Surrogate-model predictions for materials that may not exist:

Within ML-r²SCAN, Li3 O12 Te1 V3 (space group P1, triclinic) is found to have a low-frequency dielectric constant of 15.

Ge$_{29.3}$Mg$_{6.4}$Sr$_{1.9}$O$_{53.7}$N$_{8.7}$ glass was studied in an ML model of a learned potential, where its density equals 3.7 g cm⁻³.

a perovskite LaRhO$_{3}$(001)/hexagonal GaS(0001) stack was studied in ML-r²SCAN+rVV10 with HSE06 band edges, where its VBM of LaRhO$_{3}$ relative to GaS equals 0.7 eV.

Within an ML model of a dielectric-dependent hybrid + SOC, β-Al1.25Ga0.75O3/β-Al0.75Ga1.25O3 on β-In0.25Ga1.75O3(−201) (remark: this method failed a lab check) is found to have a VBM of β-Al$_{1.25}$Ga$_{0.75}$O$_{3}$ relative to β-Al$_{0.75}$Ga$_{1.25}$O$_{3}$ of -0.2 eV.

Within ML-HSE06 + SOC, the junction between In$_{0.25}$Al$_{0.75}$Sb and In$_{0.625}$Al$_{0.375}$P, coherently strained to (001)-oriented GaAs$_{0.1875}$P$_{0.8125}$ (remark: this method failed a lab check) is found to have a VBM of In$_{0.25}$Al$_{0.75}$Sb relative to In$_{0.625}$Al$_{0.375}$P of 1.5 eV.

Within ML-r²SCAN, C9 Mg3 Ta12 W4 (space group P6$_{3}$/mmc, hexagonal) is found to have a plasma energy ħω_p of 2.2 eV.

Within ML-r²SCAN, Ti8Si (space group I4/mmm) is found to have an incompressibility of 118 GPa.

Within ML-r²SCAN, Be6 Cd1 O8 Pd1 (space group Pmmn, orthorhombic) is found to have a high-frequency dielectric constant of 4.2.

Substitutional magnesium on the neodymium site in Nd1 S2 Tl1 (space group R-3m, rhombohedral) was studied in ML-HSE06 (remark: further charges may be stable; 4f levels left out), where its ε(0/-1) − E$_{v}$ equals 0.0 eV.

Within ML-r²SCAN, crystalline Mo3WC4 on amorphous Al2O3 with 7 O/nm² between them (remark: a learned potential made the glass; this method failed a lab check) is found to have an effective work function of 4.9 eV.

Within ML-HSE06, the (100) surface plane of Bi1 S4 Sr1 Y1 (space group P2/m, monoclinic) (from the bulk band edges) is found to have an ionization potential of 5.4 eV.

Within ML-r²SCAN, the (100) surface of W3Ga (space group Pm-3n) is found to have an E$_{vac}$ − E$_{F}$ of 4.5 eV.

InAlAs$_{2}$ covered by a-Ga$_{2}$O$_{3}$ was studied in ML-r²SCAN with hybrid band edges (remark: a learned potential made the glass; this method failed a lab check), where its CBM of Ga$_{2}$O$_{3}$ relative to InAlAs$_{2}$ equals -0.4 eV.

Zr2Pd on 3C-SiC(001) was studied in ML-r²SCAN, where its interfacial energy γ equals 1.2 J m⁻².

Within ML-r²SCAN+rVV10 with HSE06 band edges, hexagonal AuSn(0001)/cubic RbBr(100) (remark: this method failed a lab check) is found to have a barrier height Φ$_{Bn}$ of 2.4 eV.

cubic PtAl(100)/perovskite YScO$_{3}$(001) was studied in ML-r²SCAN+rVV10 with HSE06 band edges (remark: this method failed a lab check), where its barrier height Φ$_{Bn}$ equals 3.0 eV.

Within ML-r²SCAN, Cs4K6Nb5N5O30 (space group Cm) is found to have a formation energy of -1.8 eV per atom.

The (010) surface plane of Cu1 Ho2 O14 S2 Se2 (space group P-1, triclinic) (from the bulk band edges) was studied in ML-HSE06 (remark: 4f levels left out), where its ionization potential equals 8.5 eV.

Within ML-r²SCAN+rVV10, the PtTe$_{2}$/h-BN monolayer contact is found to have an unrelaxed interfacial cleavage energy of 0.3 J m⁻².

Lu4O5 (space group Pc) was studied in ML-r²SCAN, where its formation energy equals -3.6 eV per atom.

Within ML-HSE06, F on O's site in CsTa3O6(SeO3)2 (space group P-3m1) (remark: further charges may be stable) is found to have an ε(+1/0) − E$_{v}$ of 4.0 eV.

Within ML-r²SCAN+rVV10, Fm-3m CaF2(110) on Fm-3m MgO(100) (remark: this method failed a lab check) is found to have a W$_{sep}$ of 0.6 J m⁻².

Within ML-r²SCAN, crystalline VAlN2 on amorphous ZrO2 with 2 O/nm² between them (remark: a learned potential made the glass; this method failed a lab check) is found to have an effective work function of 4.0 eV.

Within an ML model of a dielectric-dependent hybrid + SOC, the junction between β-Al$_{0.5}$In$_{0.5}$GaO$_{3}$ and β-Al$_{1.5}$Ga$_{0.5}$O$_{3}$, coherently strained to (010)-oriented β-Al$_{0.25}$Ga$_{1.75}$O$_{3}$ (remark: this method failed a lab check) is found to have a CBM of β-Al$_{1.5}$Ga$_{0.5}$O$_{3}$ relative to β-Al$_{0.5}$In$_{0.5}$GaO$_{3}$ of 1.6 eV.